# Properties predicted by machine learning for real and hypothetical materials (not first-principles results)

ML-evGW0 run on NaBi3PbSe5S2 [P-1] finished: predicted band gap = 0.90 eV
ML-DFT-r2SCAN run on orthorhombic CaMg2Al6O12 [Imm2] finished: predicted band gap = 4.82 eV
ML-r2SCAN+rVV10 with HSE06 band edges run on Si (100)/SbI3 (01-12) heterojunction finished: valence offset (film less substrate) = 0.71 eV
ML-r2SCAN with hybrid band edges run on amorphous Ca2Ga2O5 on GaN (remark: a learned potential made the glass; this method failed a lab check) finished: electron barrier = 0.88 eV
ML-r2SCAN+rVV10 with HSE06 band edges run on CaTe (100)/Lu2Ti2O7 (110) heterojunction, lattice match 2 finished: valence offset (film less substrate) = 3.16 eV
ML-r2SCAN on a learned potential's paths run on tetragonal ordered Zn0.25Hg0.75S [P4/nmm], migration of the sulfur interstitial, path: the easiest finished: migration barrier = 0.35 eV
ML-DFT-r2SCAN run on tetragonal Mo5Ru3Al2 [P4/mmm] finished: shear modulus = 121 GPa
ML-DFT-r2SCAN run on crystalline Ta3MoN4 on amorphous HfO2 (remark: a learned potential made the glass; this method failed a lab check) finished: effective work function = 4.76 eV
ML-r2SCAN+rVV10 with HSE06 band edges run on Pd (001) in contact with YVO4 (100) finished: electron barrier = 0.75 eV
ML-r2SCAN with HSE06's shift run on a-Si0.52Al0.29Ca0.19O1.54N0.08 (remark: a learned potential made the glass; this method failed a lab check) finished: predicted Tauc gap = 6.24 eV
ML-r2SCAN+rVV10 with HSE06 band edges run on FeP2 (101)/cubic LaAlO3 (110) heterojunction finished: valence offset (film less substrate) = 2.89 eV
ML-DFT-HSE06 run on amorphous Si50Mg40Y6Sr4 oxide (remark: a learned potential made the glass) finished: predicted gap with tail states = 5.48 eV